Within ML-r²SCAN, Ti₂Sb₄O₁₅ in #15 is found to have an estimated energy gap of 1.93 eV.
Sc incorporated on the Be sublattice (ScBe) in beryllium sulfide (BeS) in #216 (growth conditions giving the lowest defect formation energy) was studied in ML-r2SCAN with HSE06 band edges (remark: further charges may be stable), where its defect formation energy E^f for a mid-gap Fermi level equals 1.67 eV.
amorphous Ga₀.₄₉Te₀.₅₁ was studied in ML-r2SCAN+rVV10 (remark: a learned potential made the glass), where its elastic modulus equals 36.9 GPa.
Within ML-r²SCAN, a NiGa contact to GaN (0001) is found to have a specific interface energy γi of 1.42 J/m2.
Be₄Fe₇CrO₁₆ in #6 was studied in ML-HSE06, on the structure from r2SCAN+U, where its optical permittivity ε_opt equals 4.73.
Ni₂Sc₃B₂N₃ in #139 was studied in ML-GGA-PBEsol, where its K0 equals 222 GPa.
Within ML-r2SCAN with HSE06 band edges, a Mg₂La contact to CdS (0001) (remark: this method failed a lab check) is found to have an electron Schottky barrier of -0.44 eV.
The (012) surface plane of Ca₂W₃Si₄ in #14 was studied in ML-r²SCAN, where its work function Φ equals 3.56 eV.
Within ML-r2SCAN+rVV10, N₁₂H₁₀Na₂O₆Sb₂ in #15 is found to have an electron effective mass m* of 4.0 mₑ.
the junction between Si and SiGe (25% Ge), strained to Si₀.₉₃₇₅Ge₀.₀₆₂₅ (001) was studied in ML-HSE06 + spin-orbit coupling (remark: this method failed a lab check), where its Ev(Si) - Ev(Si₀.₇₅Ge₀.₂₅) equals -0.23 eV.
Within ML-HSE, O₅H₆BiCl₄N in #9 is found to have an optical permittivity ε_opt of 2.98.
Within ML-r2SCAN+rVV10 with HSE06 band edges, a Ca-on-Cd antisite (CaCd) in CaCdSn₂As₄ in #82 (growth conditions giving the lowest defect formation energy) (remark: further charges may be stable) is found to have a defect formation energy E^f for a mid-gap Fermi level of 0.71 eV.
Within ML-r²SCAN, amorphous boron silicon oxynitride (Si/(B+Si) = 0.43, N/(N+O) = 0.11) (remark: a learned potential made the glass) is found to have a static dielectric constant of 3.82.
amorphous aluminum silicon oxynitride (Si/(Al+Si) = 0.18, N/(N+O) = 0.18) was studied in ML-r2SCAN with HSE06's shift (remark: a learned potential made the glass; this method failed a lab check), where its estimated Tauc gap equals 5.20 eV.
The (11-21) surface of C28H34CoN4O12 in P-62m (from the bulk band edges) was studied in ML-HSE, where its ionization potential (IP) equals 5.93 eV.
Within ML-r2SCAN+rVV10 with HSE06 band edges, Tl (0001) bonded to Zr-terminated SrZrO₃ (010) is found to have an electron Schottky barrier of 1.75 eV.
Within ML-r²SCAN, Cs₂Sr₄(O₂)₅ in #12 is found to have a K0 of 52 GPa.
Ti₂VO₆ in #84 was studied in ML-r2SCAN+U and HSE06, where its static εr equals 108.
Fe3C2 in R-3c was studied in ML-r²SCAN, where its bulk resistivity at room temperature equals 54 μΩ-cm.
Within ML-r2SCAN+rVV10, CuC₅ in #65 is found to have a modulus of elasticity in shear of 95 GPa.
Within ML-r²SCAN, AuSb7Te16F48 in P1 is found to have an electron effective mass m* of 5.5 mₑ.
SbAsS in #198 was studied in ML-r²SCAN, where its electron effective mass m* equals 0.89 mₑ.
Within ML-r2SCAN+rVV10 with HSE06 band edges, a missing Mg atom (VMg) in MgZnTe₂ in #156 (growth conditions giving the lowest defect formation energy) (remark: further charges may be stable) is found to have a defect formation energy E^f for a mid-gap Fermi level of 0.98 eV.
Within ML-HSE, Tl₅Ru₃O₁₂ in #189 is found to have an estimated energy gap of 0.00 eV.
Within ML-HSE, Sr₂NbWO₆ in #2 is found to have an optical permittivity ε_opt of 6.95.
The (11̄0) surface plane of Y₃ZrTaAl₃N₄ in #2 was studied in an ML model of the study of adsorption in HSE06+D4 (starting from r2SCAN's structures), where its ΔE_ads of O (HSE06-D4) equals -2.70 eV.
Within ML-r²SCAN, SrAs4O11 in P6322 is found to have a K0 of 154 GPa.
The (201̄) surface plane of MnPt₈Cu₂ in #12 was studied in ML-GGA-PBEsol, where its work function Φ equals 5.34 eV.
Within ML-r2SCAN+rVV10 with HSE06 band edges, Fm3̄m NaCl (100)/R3̄m RbLaO₂ (101̄4), lattice match 2 is found to have an Ev(NaCl) - Ev(RbLaO₂) of -2.16 eV.
Within ML-r2SCAN with HSE06 band edges, NbIr on ZnO(0001) (remark: this method failed a lab check) is found to have an electron Schottky barrier of -0.55 eV.
Lu vacancy migration in bixbyite lutetium oxide (ion charge: 3, path: the easiest) was studied in ML-HSE06 on a learned potential's paths, where its migration barrier equals 2.46 eV.
Ti₂Ge in #62 was studied in ML-r2SCAN, from the Fermi surface, where its mean plasma frequency equals 1.96 eV.